Estimated by a model fitted to DFT

Calculations on a Sc_Si-Zn_C pair in 4H-SiC with ML-estimated HSE06 hybrid DFT yield a binding energy (positive if they attract) (Fermi level at mid-gap) of 0.34 eV.